Machine-learning estimates, not calculations

Within surrogate HSE06, a complex of Lu in place of one Al atom and an Al interstitial in theta-Al2O3 is found to have a fixed-charge binding energy (q = +2) of 0.39 eV.
Within ML-HSE06, an interstitial Cr atom in the first coordination shell of the N interstitial in diamond-cubic Ge in Fd-3m is found to have a binding energy (positive if they attract) (Fermi level at mid-gap) of 1.59 eV.
An extra, interstitial sodium atom beside silicon substituting for oxygen in HfZrO4 in Pc (an ordered alloy) was studied in ML-HSE06, where its binding energy of the neutral pair equals 2.42 eV.
Within ML-predicted HSE06, La at a Ga site next to a N atom occupying an O site in β-Ga2O3 is found to have a binding energy (attraction positive) for La_Ga(0) + N_O(+1) → La_Ga–N_O(+1) of -0.06 eV.
Within ML-estimated HSE06, Cl in place of one C atom paired with N replacing a C atom in C in Fd-3m is found to have a binding energy evaluated at the conduction band's bottom of 3.42 eV.
The first-neighbour pair formed by a single N atom replacing O and substitutional Re on the Zn site in InGaZnO4 in P2/m (an ordered alloy) was studied in surrogate HSE06, where its association energy for N_O(0) + Re_Zn(+3) → N_O–Re_Zn(+3) equals 1.23 eV.
Interstitial F next to interstitial Na in sphalerite (ZnS) was studied in estimated HSE06, where its binding energy associated with F_i(0) + Na_i(+1) → F_i–Na_i(+1) equals 0.27 eV.
Substitutional C on the O site adjacent to P occupying one Hf site in polar orthorhombic HfO2 was studied in ML-HSE06, where its binding energy (attraction positive) for C_O(+2) + P_Hf(+1) → C_O–P_Hf(+3) equals 2.6 eV.
The F_N-P_Ga pair in α-GaN was studied in surrogate HSE06, where its association energy for F_N(+2) + P_Ga(+2) → F_N–P_Ga(+4) equals -1.99 eV.
The Ag_Si-P_Si complex in silicon was studied in ML-HSE06, where its neutral binding energy equals 1.51 eV.
Ba on Zr's site next to N on O's site in baddeleyite (ZrO2) was studied in surrogate HSE06, where its energy released by the reaction Ba_Zr(-2) + N_O(-1) → Ba_Zr–N_O(-3) equals -0.72 eV.
The O vacancy with one Na atom in an interstitial position as its nearest neighbour in α-quartz SiO2 was studied in surrogate HSE06, where its binding energy (positive if they attract) (v_O(0) + Na_i(0) → v_O–Na_i(0)) equals 1.35 eV.
The 1NN complex of substitutional Sn on the B site with a single Ni interstitial in bulk hexagonal BN was studied in ML-HSE06, where its binding energy for Sn_B(0) + Ni_i(0) → Sn_B–Ni_i(0) equals 1.6 eV.
Within ML-estimated HSE06, Lu at a site normally held by La adjacent to Mo substituting for La in hexagonal La2O3 is found to have a binding energy (positive if they attract) (Lu_La(0) + Mo_La(-1) → Lu_La–Mo_La(-1)) of 0.15 eV.
Within ML-estimated HSE06, a single Zn atom replacing Ga and the Ag-on-Ga substitution side by side in zinc-blende GaP is found to have a binding energy associated with Ag_Ga(-2) + Zn_Ga(-1) → Ag_Ga–Zn_Ga(-3) of -0.67 eV.
A nearest-neighbor pair of calcium at a fluorine site and boron at a calcium site in alpha-CaF2 was studied in ML-predicted HSE06, where its binding energy (positive if they attract) (B_Ca(+1) + Ca_F(+3) → B_Ca–Ca_F(+4)) equals 1.42 eV.
The 1NN complex of one Fe atom in place of a host Ti atom with one Cl atom in an interstitial position in tetragonal SrTiO3 was studied in estimated HSE06, where its binding energy at E_F = the conduction band's bottom equals -0.06 eV.
C on Sb's site next to Nb on Ga's site in zinc-blende GaSb was studied in ML-predicted HSE06, where its association energy for C_Sb(-1) + Nb_Ga(0) → C_Sb–Nb_Ga(-1) equals 0.15 eV.
A nearest-neighbor pair of tungsten replacing an yttrium atom and tellurium substituting for oxygen in C-type Y2O3 was studied in estimated HSE06, where its pair binding energy at total charge -1 equals 1.56 eV.
Sn on C's site next to a vacancy of C in 4H-SiC was studied in estimated HSE06, where its association energy for Sn_C(0) + v_C(+2) → Sn_C–v_C(+2) equals 2.08 eV.
Within surrogate HSE06, a nearest-neighbor pair of Mg on the Si site and Cd at a Si site in orthorhombic Si2N2O is found to have a neutral complex dissociation energy of 1.46 eV.
Within estimated HSE06, Ag on the Si sublattice next to Ba on the Hf sublattice in HfSiO4 in I41/amd is found to have a pair binding energy for a Fermi level at mid-gap of -1.49 eV.
The Cr_i-Cu_i pair in fluorite CeO2 was studied in ML-HSE06, where its complex binding energy, Cr_i(+2) + Cu_i(+1) → Cr_i–Cu_i(+3) equals 0.35 eV.
Within ML-HSE06, the N_As-K_i complex in zinc-blende GaAs is found to have a defect-pair binding energy for N_As(0) + K_i(+1) + 2 e⁻ → N_As–K_i(-1) of 0.18 eV.
B on Si's site next to Cu on Si's site in zinc-blende SiGe (an ordered alloy) was studied in ML-HSE06, where its pair binding energy (B_Si(-1) + Cu_Si(-1) → B_Si–Cu_Si(-2)) equals -0.19 eV.
C on the O sublattice adjacent to the Al_Ge substitutional defect in rutile GeO2 was studied in ML-estimated HSE06, where its binding energy for Al_Ge(-1) + C_O(-1) → Al_Ge–C_O(-2) equals -1.03 eV.
B on Cd's site next to Ga on Cd's site in zinc-blende CdTe was studied in ML-predicted HSE06, where its binding energy associated with B_Cd(+1) + Ga_Cd(+1) → B_Cd–Ga_Cd(+2) equals -0.18 eV.
Substitutional Li on the W sublattice next to an O atom occupying a S site in 2H-WS2 in P63/mmc was studied in ML-HSE06, where its charge-conserving binding energy for Li_W(0) + O_S(0) → Li_W–O_S(0) equals 0.79 eV.
Within estimated HSE06, C occupying one N site in the first coordination shell of one Ag atom in place of a host Si atom in β-Si3N4 is found to have a binding energy (positive if they attract) (Ag_Si(0) + C_N(+1) → Ag_Si–C_N(+1)) of 2.45 eV.
Interstitial N beside a F atom occupying an O site in Cu2O in Pn-3m was studied in ML-estimated HSE06, where its complex binding energy for total charge -1 equals 0.84 eV.
Within ML-predicted HSE06, the first-neighbour pair formed by Ga occupying one O site and the Nb_Sn substitutional defect in rutile SnO2 is found to have a binding energy of the complex formed via Ga_O(+1) + Nb_Sn(+1) → Ga_O–Nb_Sn(+2) of 0.23 eV.
Within ML-HSE06, C on Sn's site next to S on O's site in alpha-SnO in P4/nmm is found to have a binding energy (positive if they attract) (Fermi level at the conduction band's bottom) of 0.84 eV.